| Compound | Space group | System | Theory | Result |
|---|---|---|---|---|
| Lu3CO7 | Amm2 | 300 K | ML-r2SCAN meta-GGA | isotopically pure lattice thermal conductivity 3.16 W/(m·K) |
| DyNbO4 | C2/c | - | ML-r2SCAN meta-GGA | isotope-pure κ_ph at T = 300 K, averaged over directions (BTE, r2SCAN) 4.8 W/(m·K) |